Source of all values: a machine-learned model estimating the named method's output, not calculations or measurements. Some random noise has been added.

The short answer is that the ML-r2SCAN energy of segregation (dopant at the optimal interface site minus dopant in the semiconductor) for S occupying one Si site located at the Si(001)/Cd boundary (remark: an idealized interface) is -2.6 eV.
In ML-r2SCAN+rVV10, the separation energy per unit area (after relaxation, impurity kept on the side that minimizes the energy) associated with an interface holding O at a dose of 1.2e15 cm^-2 between Pb(111) and B-ended aluminium diboride-type VB2(0001) (remark: this method has passed no lab check, and failed one on pairs that react) is 1.4 J/m².
When an interface between Al and Ge(111) containing substitutional C (remark: an idealized interface) is treated with ML-r2SCAN, the segregation energy per atom (most stable interface position minus a position inside the semiconductor) is about -1.6 eV.
We consider Mg on a host lattice site at the plane of contact between ScGa2 and Si(001) (remark: an idealized interface), for which the ML-r2SCAN interface segregation energy (referenced to the dopant inside the semiconductor, negative if the best interface site attracts it) is -2.5 eV.
In the ML-r2SCAN+rVV10 description of a layer of Ba(110) on a substrate of Zr-ended ZrB2(0001) (aluminium diboride structure) with F at a coverage of 1.33 ML sandwiched between them (remark: this method has passed no lab check, and failed one on pairs that react), the relaxed separation energy per unit area is 1.3 J/m2.
Method: ML-HSE06; property: sequential binding energy (energy with which the preformed neutral cluster holds one further neutral interstitial); structure: the defect in silicon made by adding one vanadium atom in an interstitial position to a vacancy with one Mg on neighbouring lattice sites; value: 2.3 eV.
The ML-HSE06 value of the neutral complex binding energy for the first-neighbour pair formed by the Sn-on-Si substitution and the Nb-on-Si substitution in SiGe, ordered as zinc blende (the real alloy is random) is about 0.4 eV.
We consider the 1NN complex of Te substituting for F with N occupying one F site in CaF2 (Fm-3m), for which the ML-HSE06 neutral-state binding energy is about 2.8 eV.
ML-r2SCAN predicts the work of separation for an overlayer of Sn(100) on Ta-ended TaB2(0001) (aluminium diboride structure) with 6.1e14 Ti atoms per square centimetre at the buried interface (remark: not checked against measurements) to be 3.1 J/m2.
The ML-HSE06 functional places the trap binding energy (last interstitial only, all species neutral, positive if trapped) for an extra Co atom between lattice sites added to a dopant-vacancy complex of composition P2V in Ge at 4.2 eV.
Result for the Pt(001)/Y2Si2O7(110) (thortveitite structure) junction incorporating 7.6e14 atoms/cm² of H (remark: this method failed a lab check: a work of adhesion's change between two substrates), ML-r2SCAN+rVV10 level, work of adhesion (energy per area to part the interface into relaxed surfaces, leaving the impurity where the energy is lower): 0.8 J/m².
This section concerns a complex of Cu at an interstitial site and the S_N substitutional defect at nearest-neighbour separation in bulk hexagonal BN, whose complex binding energy (sum of the two neutral formation energies minus that of the neutral pair) in ML-HSE06 is 0.9 eV.
Modelling ZnTe with the C_i defect sitting right next to Sc on the Zn sublattice with ML-HSE06, one finds that the binding energy (neutral pair relative to its separate neutral parts, positive if bound) is 2.84 eV.
This section concerns one Nb atom in an interstitial position bound to the vacancy-dopant cluster Si4V in Ge (Fd-3m) (remark: all defects neutral), whose incremental interstitial binding energy in ML-HSE06 is 3.6 eV.
The defect binding energy (pair and separate parts all uncharged, positive means bound) that ML-HSE06 assigns to an extra Zn atom between lattice sites directly beside an interstitial Ag atom in anatase TiO2 is 0.20 eV.
The ML-r2SCAN number for the interfacial segregation energy (energy at the preferred interface site, taking the semiconductor interior as zero) of one Pd atom in an interstitial position placed at the Ti3Sb-on-Si(001) interface (remark: an idealized interface) is -1.71 eV.
[ML-r2SCAN] The relaxed film-substrate work of separation for Mo(110) on LaScO3(001) (orthorhombic perovskite structure) with N at an areal density of 8.6 nm^-2 trapped beneath the film (remark: not checked against measurements) is 1.03 J/m².
As for the interface between RuAl(110) and W-ended tungsten carbide-type WC(0001) containing H at a dose of 8.9e14 cm^-2 (remark: not checked against measurements), the work of adhesion (energy per area to part the interface into relaxed surfaces, leaving the impurity where the energy is lower) with ML-r2SCAN comes out at 3.17 J/m2.
